Task: estimate the ML-r²SCAN result for phosphorus in aluminum at 550 K.
Answer: segregation free energy at grain boundaries (ΔF_seg) -0.6 eV

Q: What does ML-r²SCAN give for ruthenium in tantalum at 600 K?
A: The segregation free energy at grain boundaries (ΔF_seg) is -0.4 eV.

Q: What does ML-r²SCAN give for antimony in iridium at 400 K?
A: The segregation free energy at grain boundaries (ΔF_seg) is -1.1 eV.

Task: estimate the ML-r²SCAN result for Sb in an hcp Co matrix (T = 700 K).
Answer: segregation free energy at grain boundaries (ΔF_seg) -0.6 eV

Q: What does ML-r²SCAN give for Rh in Al at 650 K?
A: The segregation free energy at grain boundaries (ΔF_seg) is -0.5 eV.

Q: What does ML-r²SCAN give for Li in an hcp Co matrix (T = 850 K)?
A: The segregation free energy at grain boundaries (ΔF_seg) is -0.2 eV.

Task: estimate the ML-r²SCAN result for Ti in Pt at 750 K.
Answer: segregation free energy at grain boundaries (ΔF_seg) 0.0 eV

Task: estimate the ML-r²SCAN result for Pd in Al at 550 K.
Answer: segregation free energy at grain boundaries (ΔF_seg) -0.4 eV

Q: What does ML-r²SCAN give for Zr in Mo at 900 K?
A: The segregation free energy at grain boundaries (ΔF_seg) is -0.6 eV.

Task: estimate the ML-r²SCAN result for Ti in Ta at 700 K.
Answer: segregation free energy at grain boundaries (ΔF_seg) -0.4 eV

Task: estimate the ML-r²SCAN result for tantalum in ruthenium at 900 K.
Answer: segregation free energy at grain boundaries (ΔF_seg) -0.3 eV

Task: estimate the ML-r²SCAN result for zinc in cobalt at 600 K.
Answer: segregation free energy at grain boundaries (ΔF_seg) -0.2 eV

Q: What does ML-r²SCAN give for yttrium in copper at 600 K?
A: The segregation free energy at grain boundaries (ΔF_seg) is -1.4 eV.

Task: estimate the ML-r²SCAN result for Tc in Al at 850 K.
Answer: segregation free energy at grain boundaries (ΔF_seg) -0.3 eV

Task: estimate the ML-r²SCAN result for niobium in palladium at 900 K.
Answer: segregation free energy at grain boundaries (ΔF_seg) -0.1 eV

Task: estimate the ML-r²SCAN result for lithium in platinum at 550 K.
Answer: segregation free energy at grain boundaries (ΔF_seg) 0.0 eV

Q: What does ML-r²SCAN give for gallium in aluminum at 550 K?
A: The segregation free energy at grain boundaries (ΔF_seg) is -0.2 eV.

Task: estimate the ML-r²SCAN result for In in hcp Co at 900 K.
Answer: segregation free energy at grain boundaries (ΔF_seg) -0.6 eV

Q: What does ML-r²SCAN give for bromine in cobalt at 650 K?
A: The segregation free energy at grain boundaries (ΔF_seg) is -1.2 eV.

Task: estimate the ML-r²SCAN result for mercury in rhodium at 900 K.
Answer: segregation free energy at grain boundaries (ΔF_seg) -0.7 eV

Q: What does ML-r²SCAN give for zinc in aluminum at 900 K?
A: The segregation free energy at grain boundaries (ΔF_seg) is -0.2 eV.

Q: What does ML-r²SCAN give for molybdenum in nickel at 900 K?
A: The segregation free energy at grain boundaries (ΔF_seg) is -0.3 eV.

Task: estimate the ML-r²SCAN result for hydrogen in gold at 600 K.
Answer: segregation free energy at grain boundaries (ΔF_seg) -0.1 eV

Q: What does ML-r²SCAN give for iron in gold at 850 K?
A: The segregation free energy at grain boundaries (ΔF_seg) is -0.1 eV.